Surrogate-model predictions

surrogate r2SCAN+rVV10 predicts that the W(110)/scheelite-type LiYF4(112) interface (remark: this method failed a lab check: a work of adhesion's change between two substrates) has a work of separation of 0.63 J/m².
surrogate r2SCAN+rVV10 gives Ti2O3(0001)/ZrSi2(010) a work of separation of 2.54 J/m².
surrogate r2SCAN+rVV10 gives MgSe2(110)/Ba2ZrO4(110) a work of separation of 1.1 J/m².
surrogate r2SCAN+rVV10 gives P63/mmc Dy(0001) on Fd-3m YPt2(110) a work of separation of 3.55 J/m².
surrogate r2SCAN+rVV10 gives Cu3Au(111)/NaI(110) (remark: this method failed a lab check: work of separation) a work of separation of 0.56 J/m².
surrogate r2SCAN+rVV10 gives the Cr(110)/rhombohedral trifluoride-type AlF3(10−10) interface (remark: this method failed a lab check: a work of adhesion's change between two substrates) a work of separation of 0.92 J/m².
surrogate r2SCAN+rVV10 predicts that P42/mnm SnO2(101) on P63/mmc CuAlO2(11-20) has a work of separation of 1.89 J/m².
surrogate r2SCAN+rVV10 gives Fe4N(111)/OsSb2(110) (remark: this method failed a lab check: work of separation) a work of separation of 2.66 J/m².
surrogate r2SCAN+rVV10 gives ThO2(110)/Na2O(110) a work of separation of 2.01 J/m².
surrogate r2SCAN+rVV10 predicts that CdUO4(010)/SiO2(001) (I-42d) has a work of separation of 1.91 J/m².
surrogate r2SCAN+rVV10 predicts that InAs(111)A/TlBiS2(0001) has a work of separation of 0.29 J/m².
surrogate r2SCAN+rVV10 gives the Ag(001)/MnP-type NiGe(210) interface (remark: this method has passed no lab check, and failed one on pairs that react) a work of separation of 1.88 J/m².
surrogate r2SCAN+rVV10 gives NdZn(100)/Ti5Al2C3(0001) a work of separation of 3.22 J/m².
surrogate r2SCAN+rVV10 predicts that TaB(010)/GaSb(110) (remark: this method failed a lab check: work of separation) has a work of separation of 3.21 J/m².
surrogate r2SCAN+rVV10 predicts that NbP(001)/BeTe(100) (remark: this method failed a lab check: work of separation) has a work of separation of 2.11 J/m².
surrogate r2SCAN+rVV10 predicts that Cu3Au(111) on PbF2(111) (fluorite structure) (remark: this method failed a lab check: a work of adhesion's change between two substrates) has a work of separation of 0.78 J/m².
surrogate r2SCAN+rVV10 predicts that NiSb(10-11)/SrS2(001) (remark: this method failed a lab check: work of separation) has a work of separation of 1.83 J/m².
surrogate r2SCAN+rVV10 predicts that ZrRu(100)/ZrTe3(001) has a work of separation of 2.68 J/m².
surrogate r2SCAN+rVV10 predicts that LiPb(01-12)/tetragonal MoO2(001) has a work of separation of 1.42 J/m².
surrogate r2SCAN+rVV10 gives P6/mmm TaB2(10-11) on Fd-3m MgCu2(111) a work of separation of 3.05 J/m².
surrogate r2SCAN+rVV10 gives P63/mmc Tb(0001) on P63/mmc Ti2GaC(0001) a work of separation of 3.12 J/m².
surrogate r2SCAN+rVV10 gives Li(111)/BaZnF4(010) (remark: this method failed a lab check: work of separation) a work of separation of 0.82 J/m².
surrogate r2SCAN+rVV10 gives GeSe(100)/trigonal La2O3(0001) a work of separation of 0.53 J/m².
surrogate r2SCAN+rVV10 gives Pnma Co2Si(001) on R-3 ZnSnF6(01-12) (remark: this method failed a lab check: work of separation) a work of separation of 0.68 J/m².